According to ML-DFT-r2SCAN, ZnGeAsP (Cc) has an E(VB) − E(VB−1) of 0.031 eV.